# Neural-network predictions

We ran ML-r2SCAN with HSE06 band edges on the MoRh3–SiGe(110) interface (remark: this method failed a lab check) and found that its E_c − E_F at the interface is 0.77 eV.